# Predictions of a model fitted to DFT for materials that may not exist (not calculations)

With ML-r2SCAN+rVV10, we obtain for a hexagonal TaB2(10-11)/tetragonal ThOTe(001) stack an interface dipole barrier of -0.1 eV.
With ML-r2SCAN+rVV10, we obtain for a tetragonal Si3Ge(112) [diamond structure (110)]/cubic Mg2Ge(110) stack an interface dipole barrier of 1.2 eV.
With ML-r2SCAN+rVV10, we obtain for a cubic Laves phase PrPt2(100)/orthorhombic InVO4(011) stack an interface dipole barrier of -2.1 eV.
With ML-r2SCAN+rVV10, we obtain for an antiperovskite K3OI(100)/trigonal CaCd2As2(0001) stack an interface dipole barrier of -2.5 eV.
Calculations on Fm-3m Au(110) on Fm-3m SrF2(110), fit 2 with ML-r2SCAN+rVV10 yield an interface dipole barrier of 1.3 eV.
With ML-r2SCAN+rVV10, we obtain for a trigonal HfS2(0001)/cubic Si(111) stack an interface dipole barrier of 0.8 eV.
Calculations on Pnma YScO3(110) on I41/amd TaBO4(110) with ML-r2SCAN+rVV10 yield an interface dipole barrier of -2.6 eV.
Calculations on a rhombohedral NaBiO3(0001)/zircon-type YVO4(100) stack with ML-r2SCAN+rVV10 yield an interface dipole barrier of -1.5 eV.
Calculations on I-42d MgGeAs2(001) on Fm-3m LaP(100) with ML-r2SCAN+rVV10 yield an interface dipole barrier of 1.3 eV.
With ML-r2SCAN+rVV10, we obtain for a monoclinic Cu2SiSe3(010)/hexagonal SrAs(10-10) stack an interface dipole barrier of 2.0 eV.
Calculations on I4/mmm Sr4As2O(001) on I41/a SrZnF4(001) with ML-r2SCAN+rVV10 yield an interface dipole barrier of -0.5 eV.
Calculations on Fm-3m Mg2Si(110) on P42/nmc HgI2(001) with ML-r2SCAN+rVV10 yield an interface dipole barrier of -0.7 eV.
Calculations on a tetragonal PrSF(001)/orthorhombic SrZrO3(001) stack with ML-r2SCAN+rVV10 yield an interface dipole barrier of 1.3 eV.
With ML-r2SCAN+rVV10, we obtain for a rhombohedral RbDyO2(10-14)/tetragonal WO3(001) stack an interface dipole barrier of -2.4 eV.
Calculations on a trigonal Cs2PtC2(10-10)/trigonal MgBr2(0001) stack with ML-r2SCAN+rVV10 yield an interface dipole barrier of -0.3 eV.
Calculations on F-43m ZnTe(100) on I-42d CuInSe2(110) with ML-r2SCAN+rVV10 yield an interface dipole barrier of 0.0 eV.